Estimates for ideal, clean interfaces

* HfRu(100) [Pm3̄m]/osmium monosilicide (100) [P2₁3] interface: estimated r2SCAN+rVV10 (remark: this method failed a lab check: work of separation) work of separation 5.6 J/m²
* zirconium silicon selenide (001) [P4/nmm]/magnesium silicon arsenide (001) [I4̄2d] interface: estimated r2SCAN+rVV10 (remark: this method failed a lab check: work of separation) work of separation 0.5 J/m²
* ScPd₃(110) [Pm3̄m]/zinc gallate (100) [Fd3̄m] interface: estimated r2SCAN+rVV10 (remark: this method failed a lab check: work of separation) work of separation 2.96 J/m²
* P-6m2 LiPd(0001) on C2/m CuAl(10-1): estimated r2SCAN+rVV10 work of separation 3.2 J/m²
* copper germanium telluride (010) [Imm2]/ruthenium aluminide (100) [Pm3̄m] interface: estimated r2SCAN+rVV10 work of separation 2.97 J/m²
* Pnma ZrPtGe(001) on I41md TaAs(103): estimated r2SCAN+rVV10 work of separation 2.33 J/m²
* tantalum disilicide (101̄0) [P6₄22]/lanthanum vanadate (001) [P2₁/c] interface: estimated r2SCAN+rVV10 (remark: this method failed a lab check: work of separation) work of separation 1.63 J/m²
* potassium(110)/TiSi-terminated pentatitanium trisilicide (101̄1) (Mn5Si3 structure) interface: estimated r2SCAN+rVV10 (remark: this method has passed no lab check, and failed one on pairs that react) work of separation 0.94 J/m²